Properties predicted by machine learning (not first-principles results).

* non-crystalline Mo$_{0.56}$W$_{0.25}$H$_{0.19}$ (density 2.021 g/cm³): ML-DFT-r2SCAN (remark: a learned potential made the glass) static dielectric constant 16.6
* non-crystalline Ti$_{0.76}$Si$_{0.24}$O$_{2}$: ML-DFT-r2SCAN (remark: a learned potential made the glass) static dielectric constant 18.3
* amorphous Si57B23Ta20 oxynitride with 18% N: ML-DFT-r2SCAN (remark: a learned potential made the glass) static dielectric constant 6.26
* non-crystalline Ti$_{0.21}$Ge$_{0.4}$Te$_{0.39}$: ML-DFT-r2SCAN (remark: a learned potential made the glass) static dielectric constant 25.1
* non-crystalline In$_{0.62}$Ge$_{0.29}$Ga$_{0.09}$O$_{1.645}$: ML-DFT-r2SCAN (remark: a learned potential made the glass) static dielectric constant 13.5
* non-crystalline Zr0.4Ti0.37Si0.23Ox: ML-DFT-r2SCAN (remark: a learned potential made the glass) static dielectric constant 17.8
* non-crystalline Ca$_{0.59}$Hf$_{0.34}$Si$_{0.07}$O$_{1.41}$: ML-DFT-r2SCAN (remark: a learned potential made the glass) static dielectric constant 14.3
* amorphous Zr46Nb34Ti20 oxide: ML-DFT-r2SCAN (remark: a learned potential made the glass) static dielectric constant 24.4
* amorphous Ta52Nb17Cr16Ge15 oxide: ML-DFT-r2SCAN (remark: a learned potential made the glass) static dielectric constant 16.1
* non-crystalline SiYAlO$_{x}$N$_{y}$ (Si:Y:Al = 47:27:26, O:N = 87:13): ML-DFT-r2SCAN (remark: a learned potential made the glass) static dielectric constant 9.4
* non-crystalline Si–C–N (86 at.% Si, 8 at.% C and 6 at.% N, density 2.336 g/cm³): ML-DFT-r2SCAN (remark: a learned potential made the glass) static dielectric constant 17.3
* non-crystalline Si$_{0.48}$Te$_{0.16}$Se$_{0.36}$: ML-DFT-r2SCAN (remark: a learned potential made the glass) static dielectric constant 8.6
* non-crystalline NbZrO$_{x}$N$_{y}$ (Nb:Zr = 67:33, O:N = 57:43): ML-DFT-r2SCAN (remark: a learned potential made the glass) static dielectric constant 30.5
* amorphous Sb21Ge2Se74S3: ML-DFT-r2SCAN (remark: a learned potential made the glass) static dielectric constant 17.3
* amorphous Y70Zr17Nb13 oxide: ML-DFT-r2SCAN (remark: a learned potential made the glass) static dielectric constant 20.8
* non-crystalline Al$_{0.41}$Y$_{0.33}$Hf$_{0.26}$O$_{1.63}$: ML-DFT-r2SCAN (remark: a learned potential made the glass) static dielectric constant 14.9